Surrogate-model predictions

surrogate r2SCAN+rVV10 run on Mo(110) (Im-3m)/TmIn3(110) (Pm-3m) interface finished: work of separation W_sep = 3.1 J m⁻²